Sr7CaHg8Te16 (P-4m2); ML-HSEsol (remark: without LO-TO splitting); highest optical phonon frequency at Γ: 195 cm^-1
AlBO3 (Pmc21); ML-r2SCANh (remark: without LO-TO splitting); highest optical phonon frequency at Γ: 1309 cm^-1